Estimates, from a fitted model

ML-estimated band gap energy [electron-volts]
tetragonal Cu1.86Ag0.14ZnSnS4 [I-4], 1.49
Na3LaS3, 3.26
Yb1.84Lu0.16S3, 2.10
Rb4Ge3B6S0.6O16.4, 5.15
Bi2.2La1.8Ti3O12, 3.52
ZnGa2Se2O2, 2.81
NaAlS2, 4.34
KTmO2, 6.08
Dy1.94Y0.06O3, 5.12
ZnSiAg2Se4, 2.36
Er4Si(SO)4, 3.02
H4Ba3C4Cl4O4, 5.57
Ba3CaK2Ta2O10, 4.50
K2WCl6, 1.78
K2Sn(YS3)2, 2.49
Li2EuSiS4, 2.68